Mn16O48IF15 (space group Pm) by ML-HSE06+D3 => predicted energy band gap 1.95 eV
Rh4Cu4Al (space group I4/mmm) by ML-r2SCAN meta-GGA => E_form -0.17 eV/atom
CuHgOCl (space group Pmma), (001) surface, from the bulk band edges by ML-r2SCAN+rVV10 => ionization energy 5.50 eV
bct indium, dilute-limit P incorporation by ML-r2SCAN meta-GGA => dissolution energy from the elemental solute 0.86 eV